Estimated by a model fitted to DFT

hexagonal PdTe(10-10) deposited on trigonal ZrSe2(0001) | estimated r2SCAN+rVV10 (remark: this method failed a lab check: work of separation) | work of separation W_sep: 0.28 J m⁻²
antiperovskite Ti3AlN(110) deposited on cubic HfB12(110) | estimated r2SCAN+rVV10 | work of separation W_sep: 5.79 J m⁻²
cubic AgBr(100) deposited on rock-salt LiH(100) | estimated r2SCAN+rVV10 | work of separation W_sep: 0.4 J m⁻²
Fm-3m LuS(100) on Pmmn Cu3Ge(001) | estimated r2SCAN+rVV10 | work of separation W_sep: 1.82 J m⁻²
I4/m Nb21S8(110) on C2/m In2Ge2O7(110) | estimated r2SCAN+rVV10 (remark: this method failed a lab check: work of separation) | work of separation W_sep: 3.06 J m⁻²
fcc Ag(100) deposited on rhombohedral Ca2AsI(10-14) | estimated r2SCAN+rVV10 (remark: this method failed a lab check: work of separation) | work of separation W_sep: 0.92 J m⁻²
sulvanite-type Cu3TaTe4(100) deposited on tetragonal PdSe(001) | estimated r2SCAN+rVV10 | work of separation W_sep: 1.08 J m⁻²
cubic NiMnSb(111) deposited on bcc W(110) | estimated r2SCAN+rVV10 | work of separation W_sep: 3.97 J m⁻²
In(101) on a TaN-terminated ε-TaN-type TaN(11−21) substrate | estimated r2SCAN+rVV10 (remark: this method has passed no lab check, and failed one on pairs that react) | work of separation W_sep: 1.84 J m⁻²
monoclinic BiO2(111) deposited on trigonal HfSe2(0001) | estimated r2SCAN+rVV10 | work of separation W_sep: 0.29 J m⁻²
fcc Cu(111) deposited on cubic C(100) | estimated r2SCAN+rVV10 (remark: this method failed a lab check: work of separation) | work of separation W_sep: 3.09 J m⁻²
bcc Ta(110) deposited on perovskite PrScO3(100) | estimated r2SCAN+rVV10 (remark: this method failed a lab check: work of separation) | work of separation W_sep: 2.26 J m⁻²
TaN(10-11) (P-62m) deposited on fcc Ag(111) | estimated r2SCAN+rVV10 | work of separation W_sep: 1.89 J m⁻²
monoclinic Ta2O5(100) deposited on monoclinic Bi2O3(010) | estimated r2SCAN+rVV10 | work of separation W_sep: 0.65 J m⁻²
tetragonal Hf2Si(001) deposited on bcc Ta(100) | estimated r2SCAN+rVV10 | work of separation W_sep: 4.75 J m⁻²
α-Ga(001) deposited on hexagonal Cr2AlC(0001) | estimated r2SCAN+rVV10 | work of separation W_sep: 3.92 J m⁻²
tetragonal Cu2CdSiTe4(110) deposited on orthorhombic CaB2O4(001) | estimated r2SCAN+rVV10 | work of separation W_sep: 0.36 J m⁻²
F-43m HfPdSn(100) on R-3m KLaO2(0001) | estimated r2SCAN+rVV10 | work of separation W_sep: 0.52 J m⁻²
tetragonal AgAlS2(101) deposited on PbFCl-type LaSF(001) | estimated r2SCAN+rVV10 | work of separation W_sep: 0.56 J m⁻²
bcc Ta(110) deposited on orthorhombic Co2Si(001) | estimated r2SCAN+rVV10 | work of separation W_sep: 4.73 J m⁻²
rhombohedral LaCuO3(11-20) deposited on hexagonal Ta2GaC(0001) | estimated r2SCAN+rVV10 | work of separation W_sep: 5.55 J m⁻²
γ′-Cu3Al(100) deposited on orthorhombic Ag2BaSnS4(100) | estimated r2SCAN+rVV10 (remark: this method failed a lab check: work of separation) | work of separation W_sep: 1.14 J m⁻²
I4/m Ti4O5(001) on P4/mcc TaTe4(100) | estimated r2SCAN+rVV10 | work of separation W_sep: 1.14 J m⁻²
bcc Ta(110) deposited on anti-Ruddlesden-Popper Ca4P2O(101) | estimated r2SCAN+rVV10 (remark: this method failed a lab check: work of separation) | work of separation W_sep: 1.84 J m⁻²